Surrogate-model predictions

Calculations on GaAs(111)B covered by KTbS2(0001) with ML-r²SCAN+rVV10 yield a work per unit area to separate the interface into two free surfaces of 0.8 J/m2.
With ML-r²SCAN+rVV10, we obtain for Er(10-10) covered by Ca(100) a work per unit area to separate the interface into two free surfaces of 1.4 J/m2.